According to ML-r2SCAN+U shifted to the HSE06 gap, Ca4ZnCoSi4O14 in P-4, no. 81 has a refractive index at 589 nm (across c) of 1.7.
At the ML-r2SCAN+rVV10 shifted to the HSE06 gap level, MgCd2NiTe4 in I-4, no. 82 shows a refractive index at 589 nm (across c) of 2.9.
According to ML-r2SCAN+rVV10 shifted to the HSE06 gap, Rb2ReBr5I in I4mm has a refractive index at 589 nm (across c) of 2.2.
According to ML-r2SCAN+rVV10 shifted to the HSE06 gap, BiOCl in P4/nmm, no. 129 has a refractive index at 589 nm (across c) of 2.5.